- MgBiLiO₄(100) surface (No. 74), from the bulk band edges: ML-HSE06 hybrid DFT valence band maximum below the vacuum level 7.84 eV
- YGe₃N₅ (No. 5): ML-HSE06 hybrid DFT ε_inf 5.17
- I4/mmm In(110) on P-3m1 CaO2H2(0001): ML-r²SCAN+rVV10 (remark: this method failed a lab check) ideal work of separation (W_sep) 0.29 J m⁻²
- GaAs0.9375P0.0625/GaAs on Si(001): ML-HSE06+SOC (remark: this method failed a lab check) barrier height for holes going from GaAs₀.₉₃₇₅P₀.₀₆₂₅ to GaAs -0.03 eV
- Li3Na(SO4)2 (P63/mmc): ML-r2SCAN meta-GGA (remark: without LO-TO splitting) top zone-centre optical mode 1237 cm-1
- WRuCuO₆ (No. 7): ML-r2SCAN meta-GGA average electron effective mass 2.72 m_e
- Sr9InGa14Pd15 (Amm2): ML-r2SCAN meta-GGA shear modulus μ 27.6 GPa
- Ga₅AuMg (No. 191): ML-r2SCAN meta-GGA plasma energy ħω_p 7.23 eV
- Sb(011̄2)/ML Sb₂Te₃: ML-r²SCAN+rVV10 unrelaxed interfacial cleavage energy 0.37 J m⁻²
- VHfSbP (No. 187): ML-r2SCAN meta-GGA predicted Eg 0.00 eV
- a-Sb–Te–S (8 at.% Sb, 57 at.% Te and 35 at.% S): ML-r²SCAN+rVV10 (remark: a learned potential made the glass) formation energy per atom 0.09 eV atom⁻¹
- amorphous Lu46Cu54 at 2.428 g/cm³: ML-r²SCAN+rVV10 (remark: a learned potential made the glass) Young's modulus of elasticity 73 GPa
- Tl2GaP2S7 (C2/c): ML-r²SCAN+rVV10 hole mass 1.98 m_e
- ZnBr2 (Ibam), (010) surface: ML-r²SCAN+rVV10 valence band maximum below the vacuum level 7.40 eV
- amorphous Sm0.7Mg0.3O1.35 on GaN: ML-r²SCAN with hybrid band edges (remark: a learned potential made the glass; this method failed a lab check; 4f levels left out) conduction band discontinuity (Sm₀.₇Mg₀.₃O₁.₃₅ minus GaN) 1.24 eV
- calcium thiosilicate (Ca₂SiS₄) (No. 11), point defect S_{Ca}: ML-r²SCAN with HSE06 band edges (remark: further charges may be stable) (−/0) level relative to the valence band maximum 1.59 eV
- NASICON-type NaHf₂As₃O₁₂, point defect Cl_{O}, in the growth limit that most favours this defect: ML-r²SCAN with HSE06 band edges (remark: further charges may be stable) defect formation energy at mid-gap 1.68 eV
- Ru₆Ta₅Sb (No. 12): ML-r2SCAN meta-GGA plasma energy ħω_p 2.72 eV
- C₅H₄ClN₃O₂ (No. 62): ML-HSE06 hybrid DFT predicted Eg 3.50 eV
- C₁₀H₁₄F₆P₂O₄V₂ (No. 2): ML-HSE06 hybrid DFT predicted Eg 3.52 eV
- AlTh₃LiC₄(101̄1) surface (No. 160): ML-r2SCAN meta-GGA surface energy 1.15 J m⁻²
- Ta₂Ag₂CaO₇ (No. 139): ML-r2SCAN meta-GGA (remark: without LO-TO splitting) top zone-centre optical mode 842 cm-1
- Cd2Os(CN)6 (P-31m): ML-r2SCAN meta-GGA r2SCAN electronic dielectric constant 3.79
- ZnTe(111)B [F4̄3m] on Ba₃MgNb₂O₉(011̄1) [P3̄m1]: ML-r²SCAN+rVV10 with HSE06 band edges barrier height for holes going from ZnTe to Ba₃MgNb₂O₉ 2.48 eV
- SrAs2O4 (C2/m), interstitial O: ML-HSE06 hybrid DFT (remark: further charges may be stable) (−/0) level relative to the valence band maximum 2.36 eV
- Ag2ZnGeS4 (I-4), Ag and Zn on each other's sites, charge: 0: ML-r2SCAN meta-GGA formation energy of a pair of neighbouring anti-site defects 0.49 eV
- Y₂LaLi₁₈As₉ (No. 2): ML-GW (G0W0@r²SCAN) predicted Eg 1.73 eV
- 3C-SiC(110)/ScPt interface: ML-r²SCAN with HSE06 band edges (remark: this method failed a lab check) electron barrier height 0.70 eV
- a-Hf₀.₃₈Al₀.₃₅Sc₀.₂₇Ox: ML-r2SCAN meta-GGA (remark: a learned potential made the glass) static dielectric constant ε0 15.9
- Zr6CN (P-31c), (10-12) surface: an ML model of the study of adsorption in HSE06 (starting from r²SCAN's structures) HSE06-calculated oxygen adsorption energy ΔE_O -3.60 eV
- In₃Ho₅ (No. 193): ML-HSE06 hybrid DFT (remark: 4f levels left out) predicted Eg 0.00 eV
- amorphous SiO₂/HfO₂ with a mixed-oxide dipole layer (75% Sr, 25% Ce): ML-r2SCAN meta-GGA (remark: a learned potential made the glass; this method failed a lab check; the HfO2 is largely crystalline) threshold-voltage change (ΔVTH) -0.912 V